BaBeSnTe4 [P4/nbm], (100) surface by ML-r2SCAN+rVV10 -> E_vac − E_VBM 5.45 eV
K4Cu2TiSnO8 [P-1, triclinic] by ML-r2SCAN+U, with HSE06's ε∞ -> static k value 10.9
Ag/β-Ga2O3(100) Schottky contact by ML-r²SCAN -> areal energy density of the interface 1.38 J/m^2
non-crystalline Ge28Sb11S61 (at.%) by an ML model of a learned potential -> density 3.21 g/cm3
YSc2B6 [C2/c, monoclinic] by ML-r²SCAN -> bulk modulus B 173 GPa
ZrO2(100) (polar orthorhombic hafnia type) covered by AgMg(110) by ML-r2SCAN+rVV10 with HSE06 band edges -> electron Schottky barrier 1.00 eV
ScAlCo2Bi4O12 [P1] by ML-PBEsol+U -> static k value 49.8
non-crystalline Ge91C9 (at.%, 2.196 g/cm3) by ML-r2SCAN+rVV10 (remark: a learned potential made the glass) -> E_form 0.37 eV/atom
Tm2O2S(01-11)/MgF2(101) by ML-r2SCAN+rVV10 with HSE06 band edges (remark: 4f levels left out) -> band offset VBM(film) − VBM(substrate) 4.40 eV
amorphous Si50Ba37P13 oxide by ML-r²SCAN (remark: a learned potential made the glass) -> DC dielectric constant 8.5
a-Cr76Fe24 (at.%, 2.301 g/cm3) by ML-r2SCAN+rVV10 (remark: a learned potential made the glass) -> E_form 0.52 eV/atom
thallic fluoride [P-62c, hexagonal] by ML-r²SCAN -> electronic part of the relative permittivity at the r²SCAN level 3.39
Sc5Ga10Ni4Pd5 [Pmmm], (011) surface by ML-r²SCAN -> surface energy 1.45 J/m^2
Ca2V2O7(101) contacted by LaTe(100), coincidence cell 2 by ML-r2SCAN+rVV10 with HSE06 band edges (remark: this method failed a lab check) -> electron Schottky barrier 0.52 eV
non-crystalline Al2O3–HfO2–BaO (25.8 mol% Al2O3, 41.5 mol% HfO2, 32.7 mol% BaO) by ML-r2SCAN+rVV10 (remark: a learned potential made the glass) -> density 5.82 g/cm3
crystalline Nb3TcC4–a-ZrO2 interface by ML-r²SCAN (remark: a learned potential made the glass; this method failed a lab check) -> Φ_m,eff 4.13 eV
VNi2 on BP(001) by ML-r²SCAN -> areal energy density of the interface 1.26 J/m^2
non-crystalline MgO–Ta2O5 (70.1 mol% MgO, 29.9 mol% Ta2O5) by ML-r2SCAN+rVV10 (remark: a learned potential made the glass) -> density 6.26 g/cm3
InGaSb2(001) [zincblende (100)] contacted by Be(0001) by ML-r2SCAN+rVV10 with HSE06 band edges (remark: this method failed a lab check) -> electron Schottky barrier 0.19 eV
Mn2HfTaOs4 [C2, monoclinic] by ML-r²SCAN -> shear modulus G 120 GPa
1L-HfS2 in contact with TiTe2 by ML-r2SCAN+rVV10 with HSE06 band edges (remark: this method failed a lab check) -> electron Schottky barrier 0.29 eV
Na2ZnSiS4 [Pc, monoclinic] by ML-HSE06 -> electronic contribution to the dielectric constant 3.87
film of MoP(10-10) on NbRh3(110) by ML-r2SCAN+rVV10 (remark: this method failed a lab check) -> ideal work of separation 4.43 J/m^2
Y4AgZnAl2 [R-3m] by ML-r²SCAN -> plasma energy 3.12 eV